NaLi2CuSn3Te2Se3 [#2], at a temperature of 300 K; ML-DFT (r2SCAN); median velocity of the phonons responsible for heat conduction 1.5 km/s